Surrogate-model predictions

We ran ML-r2SCAN meta-GGA on diffusion of C-site Cu via C vacancies in 3C-carborundum in F-43m, no. 216 (charge state +1) and found that its migration barrier is 4.43 eV.

When As(i) diffusion in hexagonal lanthanum(III) oxide in P-3m1, no. 164 (charge state +1) is calculated with surrogate HSE06 hybrid DFT, the migration barrier is 1.08 eV.

We ran ML-r2SCAN meta-GGA on Ta(i) diffusion in bixbyite indium sesquioxide in Ia-3, no. 206 (charge state +3) and found that its migration barrier is 1.77 eV.

We ran ML-estimated HSE06 hybrid DFT on the (Ca(Hf) + W(Zr)) complex in monoclinic ordered Hf0.5Zr0.5O2 in Pc, no. 7 (long-range-ordered alloy) and found that its pairing energy (positive = bound) for Fermi energy at mid-gap is 0.92 eV.

We ran ML-predicted HSE06 hybrid DFT on Mg on Zr's site next to Y on Zr's site in monoclinic ZrO2 in P21/c (remark: shallow levels aren't counted) and found that its (0/-) CTL above the VBM is 0.99 eV.

We ran ML-estimated HSE06 hybrid DFT on the (Ba(Ga) + Be(Ga)) complex in beta-gallia and found that its pairing energy (positive = bound) for Fermi level at the host's own trapped hole's level is 1.16 eV.

When the (Sr(Ga) + V(N)) complex in wurtzite gallium mononitride is calculated with ML-estimated HSE06 hybrid DFT, the pairing energy (positive = bound) for Sr(Ga) (q = -1) + V(N) (q = +1) ⇌ (Sr(Ga)–V(N)) (q = 0) is 1.68 eV.

We ran estimated HSE06 hybrid DFT on the (W(Hf) + Cr(i)) complex in monoclinic hafnium dioxide in P21/c, no. 14 and found that its pairing energy (positive = bound) for W(Hf) (q = +1) + Cr(i) (q = +1) ⇌ (W(Hf)–Cr(i)) (q = +2) is 0.31 eV.

We ran estimated HSE06 hybrid DFT on the (Hf(Si) + P(Si)) complex in beta-trisilicon tetranitride and found that its pairing energy (positive = bound) for neutral defects is 0.95 eV.

We ran ML-predicted HSE06 hybrid DFT on the (F(O) + Na(i)) complex in wurtzite zinc monoxide and found that its pairing energy (positive = bound) for F(O) (q = +1) + Na(i) (q = +1) ⇌ (F(O)–Na(i)) (q = +2) is -0.53 eV.

We ran surrogate HSE06 hybrid DFT on Zn migration by the vacancy mechanism in TiO2 in I41/amd (anatase, on Ti's site, paired with a vacancy of Ti, charge -6) and found that its migration barrier is 2.11 eV.

We ran surrogate HSE06 hybrid DFT on the (As(Ga) + Ta(Ga)) complex in cubic gallium monoarsenide and found that its pairing energy (positive = bound) for neutral defects is 0.37 eV.

When N(i) diffusion in zircon-type ZrSiO4 in I41/amd, no. 141 (charge state -1) is calculated with estimated HSE06 hybrid DFT, the migration barrier is 1.41 eV.

When interstitial Be next to interstitial O in diamond cubic Si in Fd-3m is calculated with surrogate HSE06 hybrid DFT, the pairing energy (positive = bound) for neutral defects is 0.74 eV.

We ran estimated HSE06 hybrid DFT on Mg on Ge's site next to interstitial F in α-quartz GeO2 in P3121 (remark: shallow levels aren't counted) and found that its (2-/3-) CTL above the VBM is 4.15 eV.

We ran surrogate HSE06 hybrid DFT on Li on Be's site next to Sc on Be's site in wurtzite BeO in P63mc (remark: shallow levels aren't counted) and found that its (0/2-) CTL above the VBM is 8.38 eV.

When interstitial vanadium diffusion in zinc-blende aluminium arsenide in F-43m, no. 216 (charge state 0) is calculated with ML-r2SCAN meta-GGA, the migration barrier is 1.5 eV.

We ran estimated HSE06 hybrid DFT on the (N(O) + Si(Al)) complex in rhombohedral lanthanum aluminum oxide and found that its pairing energy (positive = bound) for neutral defects is 3.88 eV.

When the (N(Ge) + F(i)) complex in zinc-blende Si0.5Ge0.5 (long-range-ordered alloy) is calculated with ML-HSE06 hybrid DFT, the pairing energy (positive = bound) for Fermi energy at the valence band edge is 0.59 eV.

We ran ML-predicted HSE06 hybrid DFT on the (Na(Sr) + Cu(i)) complex in tetragonal strontium titanium oxide and found that its pairing energy (positive = bound) for Na(Sr) (q = -1) + Cu(i) (q = +2) ⇌ (Na(Sr)–Cu(i)) (q = +1) is 0.4 eV.

When the (B(Mg) + Be(Mg)) complex in periclase (magnesium monoxide) is calculated with surrogate HSE06 hybrid DFT (remark: shallow levels aren't counted), the (2+/+) CTL above the VBM is 0.35 eV.

When B on Zn's site next to Sr on Ga's site in InGaZnO4 in P2/m (an ordered alloy) is calculated with ML-predicted HSE06 hybrid DFT, the pairing energy (positive = bound) for B(Zn) (q = +1) + Sr(Ga) (q = 0) ⇌ (B(Zn)–Sr(Ga)) (q = +1) is 0.78 eV.

We ran ML-predicted HSE06 hybrid DFT on the (Li(Sc) + Mo(Sc)) complex in C-type scandium(III) oxide (remark: shallow levels aren't counted) and found that its (2+/+) CTL above the VBM is 0.39 eV.

When Hf on Al's site next to Mn on Al's site in α-Al2O3 in R-3c is calculated with ML-predicted HSE06 hybrid DFT, the pairing energy (positive = bound) for Hf(Al) (q = 0) + Mn(Al) (q = -1) ⇌ (Hf(Al)–Mn(Al)) (q = -1) is 1.11 eV.